{"compound": "ordered In0.75Ga0.25N", "space_group": "No. 8", "system": "Sn-on-In substitution (Sn_In)", "method": "ML-DD-RSH-CAM", "remark": "further charges may be stable", "(+1/0) CTL above the VBM [eV]": 1.0}
{"compound": "Ba2O6SbY", "space_group": "No. 225", "system": "Ir-on-Sb substitution (Ir_Sb)", "method": "ML-r2SCAN with HSE06 band edges", "remark": "further charges may be stable", "(+1/0) CTL above the VBM [eV]": 1.3}
{"compound": "Al2BaO14P4", "space_group": "No. 2", "system": "Li-on-Al substitution (Li_Al)", "method": "ML-r2SCAN with HSE06 band edges", "remark": "further charges may be stable", "(+1/0) CTL above the VBM [eV]": 0.9}
{"compound": "BaGeO11Pt2Se2", "space_group": "No. 2", "system": "F-on-O substitution (F_O)", "method": "ML-DD-RSH-CAM", "remark": "further charges may be stable", "(+1/0) CTL above the VBM [eV]": 2.5}